{"compound": "MnFe6In6", "space_group": "P21/c", "method": "ML-GGA-PBEsol", "shear modulus μ [GPa]": 50}